Rough figures, taken from calculations and perturbed at random.

For a system consisting of migration of the tin interstitial in β-silicon nitride (P6_3/m, no. 176, neutral), the approximate HSE06 energy barrier for migration along [0 0 1] is about 0.89 eV.
The value we adopt for the approximate r²SCAN+rVV10 with HSE06 band edges CBO (film − the substrate) of YOF(0001) on SrGeTeO6(0001) is -0.50 eV.
The predicted shift in band alignment of In0.25Ga0.75N with respect to GaN for a substitutional Sc impurity (Ga or In site) at the In0.25Ga0.75N/GaN(0001) interface (impurity sheet density 0.95×10¹⁴ cm⁻²) (remark: a nearly equal site gives another shift), using approximate r2SCAN, is about 0.02 eV.
The short answer is that the approximate r²SCAN+rVV10 with HSE06 band edges n-type barrier height for AlB2-type YSi2(10-10)/RuP2(101) (remark: this method failed a lab check: a barrier's change between two metals on one substrate) is about 0.77 eV.
As for Hg0.0625Zn0.9375Se0.0625Te0.9375/CdSe on InP(110), the VBO (first layer − the second layer) with approximate HSE06 with spin–orbit coupling comes out at 0.81 eV.
The approximate HSE06 prediction for the three-dimensional migration energy of migration of the zirconium interstitial in garnet Y3Al5O12 (Ia-3d, no. 230, +4 charge state) (remark: In r2SCAN a form with the displaced host atom further from the guest, or the host further rearranged, lies up to 0.2 eV below the lowest compact form) is 1.8 eV.
Method: approximate HSE06; property: E_bind (neutral defects, energy cost of separating the pair); structure: a fluorine dopant on an oxygen site adjacent to a hydrogen interstitial (F_O–H_i) in tetragonal STO (I4/mcm, no. 140) (remark: sensitive to the host's soft mode; the perfect host can distort, which the reference lacks); value: -0.49 eV.
Estimated metastable (+2/+1) double donor level below the conduction band for C on O's site next to interstitial H in HfZrO4 (Pc, an ordered alloy) (approximate HSE06): 3.09 eV.
What does approximate HSE06 give for the E_bind (EF at the VBM, energy cost of separating the pair) of a nitrogen dopant on a carbon site adjacent to a scandium dopant on a silicon site (N_C–Sc_Si) in 4H-silicon carbide? 0.82 eV.
Approximate r2SCAN puts the ΔG_seg (bulk → GB) for Mn-doped Ir at 850 K at about -0.2 eV.
Method: approximate r2SCAN; property: upper-bound estimate of the three-dimensional migration energy barrier; structure: P migration by the interstitial mechanism in SiO2 (P3221, α-quartz, charge -1); value: about 1.9 eV.
Next is substitutional Be on Ge or Si sites at the Ge/Si(111) interface (impurity sheet density 1.95×10¹⁴ cm⁻²), where approximate HSE06 puts the energy change on moving the impurity from bulk silicon to the interface at about -1.2 eV.
Here the energy change on moving the impurity from bulk germanium to the interface for substitutional Sb on Ge or Si sites at the Ge/Si(111) interface (impurity sheet density 1.95×10¹⁴ cm⁻²) is given by approximate HSE06 as -0.20 eV.
